Estimates for ideal, clean interfaces

ML-estimated r2SCAN+rVV10 gives hexagonal NbSe2(0001)/hexagonal CuS(0001) a work of separation W_sep of 0.9 J/m^2. ML-estimated r2SCAN+rVV10 predicts that cubic V3Sb(100)/cubic ThGe(100) has a work of separation W_sep of 2.35 J/m^2. ML-estimated r2SCAN+rVV10 predicts that Fd-3m YRh2(111) on R-3m CdCN2(01-12) (remark: this method failed a lab check: work of separation) has a work of separation W_sep of 1.64 J/m^2. ML-estimated r2SCAN+rVV10 gives Pm-3m PdCu3(100) on R-3 ZnTiO3(0001) (remark: this method failed a lab check: work of separation) a work of separation W_sep of 1.42 J/m^2. ML-estimated r2SCAN+rVV10 predicts that cubic Cu(110)/cubic PbTe(100) (remark: this method failed a lab check: work of separation) has a work of separation W_sep of 1.36 J/m^2. ML-estimated r2SCAN+rVV10 gives hexagonal LaZn5(11-21)/tetragonal AuI(001) (remark: this method failed a lab check: work of separation) a work of separation W_sep of 0.52 J/m^2. ML-estimated r2SCAN+rVV10 gives Pm-3m Pd3Sn(100) on P-6m2 MoC(10-10) a work of separation W_sep of 4.57 J/m^2. ML-estimated r2SCAN+rVV10 gives Pm-3m NbO(100) on Pm-3m BaSnO3(100) (remark: this method failed a lab check: work of separation) a work of separation W_sep of 4 J/m^2. ML-estimated r2SCAN+rVV10 predicts that orthorhombic CrB4(100)/orthorhombic AlO2H(100) (remark: this method failed a lab check: work of separation) has a work of separation W_sep of 1.12 J/m^2. ML-estimated r2SCAN+rVV10 gives orthorhombic V3B4(001)/orthorhombic OsP2(101) (remark: this method failed a lab check: work of separation) a work of separation W_sep of 4.44 J/m^2. ML-estimated r2SCAN+rVV10 predicts that tetragonal Ta4N5(100)/tetragonal NbAs(101) has a work of separation W_sep of 2.26 J/m^2. ML-estimated r2SCAN+rVV10 gives hexagonal NbSi2(10-10)/tetragonal ZrAl3(001) a work of separation W_sep of 2.88 J/m^2. ML-estimated r2SCAN+rVV10 gives tetragonal TbPO4(110)/rhombohedral InF3(01-12) a work of separation W_sep of 1.16 J/m^2. ML-estimated r2SCAN+rVV10 predicts that Fm-3m ThN(111) on R-3m Sb(0001) has a work of separation W_sep of 1.59 J/m^2. ML-estimated r2SCAN+rVV10 predicts that cubic ScSb(100)/cubic CdF2(110) (remark: this method failed a lab check: work of separation) has a work of separation W_sep of 1.22 J/m^2. ML-estimated r2SCAN+rVV10 predicts that cubic YNi2(100)/orthorhombic CaNb2O6(010) (remark: this method failed a lab check: work of separation) has a work of separation W_sep of 1.97 J/m^2. ML-estimated r2SCAN+rVV10 gives hexagonal Ti3Al(0001)/rhombohedral PdCoO2(0001) a work of separation W_sep of 6.59 J/m^2. ML-estimated r2SCAN+rVV10 gives cubic La(100)/cubic Ti3AlC(100) a work of separation W_sep of 2.31 J/m^2. ML-estimated r2SCAN+rVV10 predicts that Pnma Nb2C(100) on Pm-3m FeRh(100) has a work of separation W_sep of 4.15 J/m^2. ML-estimated r2SCAN+rVV10 gives cubic Cu(111)/monoclinic Zn2V2O7(021) (remark: this method failed a lab check: work of separation) a work of separation W_sep of 0.91 J/m^2. ML-estimated r2SCAN+rVV10 predicts that C2/m NbTe2(10-1) on P4/nmm ZrSiS(001) has a work of separation W_sep of 0.37 J/m^2. ML-estimated r2SCAN+rVV10 predicts that Pmmn Cu3Al(001) on P63/mmc CuS(0001) has a work of separation W_sep of 1.71 J/m^2. ML-estimated r2SCAN+rVV10 predicts that Im-3m Nb(100) on Ccce AuSn4(001) has a work of separation W_sep of 2.93 J/m^2. ML-estimated r2SCAN+rVV10 gives tetragonal Ta2B(101)/monoclinic CoGe(001) a work of separation W_sep of 4.9 J/m^2. ML-estimated r2SCAN+rVV10 gives tetragonal In(101)/trigonal Ag2F(10-10) a work of separation W_sep of 1.48 J/m^2. ML-estimated r2SCAN+rVV10 gives hexagonal Nb2AlC(0001)/TaN(10-11) (P-6m2) a work of separation W_sep of 4.87 J/m^2. ML-estimated r2SCAN+rVV10 predicts that Fm-3m ScS(100) on F-43m NbFeSb(100) (remark: this method failed a lab check: work of separation) has a work of separation W_sep of 1.74 J/m^2. ML-estimated r2SCAN+rVV10 gives the interface between Ca(001) and CeO2(110) (fluorite structure) (remark: this method failed a lab check: a work of adhesion's change between two substrates) a work of separation W_sep of 2.2 J/m^2. ML-estimated r2SCAN+rVV10 gives Cmcm Al2TiO5(010) on P21/m V2O5(001) a work of separation W_sep of 0.23 J/m^2. ML-estimated r2SCAN+rVV10 predicts that rhombohedral Bi(01-12)/cubic MgPd(110) has a work of separation W_sep of 1.42 J/m^2. ML-estimated r2SCAN+rVV10 predicts that orthorhombic LaRh(010)/rhombohedral Ba3P2O8(0001) (remark: this method failed a lab check: work of separation) has a work of separation W_sep of 0.58 J/m^2. ML-estimated r2SCAN+rVV10 predicts that tetragonal MgGeP2(100)/orthorhombic Bi2GeO5(100) has a work of separation W_sep of 1.53 J/m^2.